## amorphous Cu57Si43 oxynitride with 31% N
ML-r²SCAN results
remark: a learned potential made the glass
static relative permittivity ε_r: 9.3

## amorphous (ZnO)0.418(MgO)0.357(SnO2)0.204(Al2O3)0.02
ML-r²SCAN results
remark: a learned potential made the glass
static relative permittivity ε_r: 12.4

## amorphous Zn63S20Ga10P7 oxide
ML-r²SCAN results
remark: a learned potential made the glass
static relative permittivity ε_r: 9.8

## amorphous (MgO)0.72(SiO2)0.222(Al2O3)0.058
ML-r²SCAN results
remark: a learned potential made the glass
static relative permittivity ε_r: 8.7

## amorphous Ge44Si56
ML-r²SCAN results
remark: a learned potential made the glass
static relative permittivity ε_r: 17.0

## amorphous Ti0.6Sc0.2Al0.2O1.137N0.442
ML-r²SCAN results
remark: a learned potential made the glass
static relative permittivity ε_r: 25.6

## amorphous W0.67Ba0.19Al0.14O0.918N0.995
ML-r²SCAN results
remark: a learned potential made the glass
static relative permittivity ε_r: 15.2

## amorphous Si0.66Ta0.22B0.12O0.559N0.994
ML-r²SCAN results
remark: a learned potential made the glass
static relative permittivity ε_r: 9.7